Estimates, from a fitted model

For each compound: ML-estimated formation enthalpy [eV/atom]; ML-estimated room-temperature thermal conductivity [W/(m K)]; ML-estimated bulk modulus [GPa]; ML-estimated hardness [HV]; ML-estimated T_m [kelvin]
Co2NdGa, -0.39, 7.6, 93, 551, 1408
Hg3S, -0.10, 1.14, 28.7, 50, 576
Ti4P, -0.70, 6.8, 137, 1000, 1958
Li7B6CuGe2, -0.27, 16.3, 68, 900, 1295
CaLa2O4, -3.57, 2.35, 100, 570, 2290
Ti0.75In0.25N1.11O0.1, -1.37, 7.9, 216, 1400, 1941
monoclinic PH3 [P21/c], 0.02, 5.4, 4.83, 120, 209
NaRhF4, -2.23, 2.90, 57, 320, 970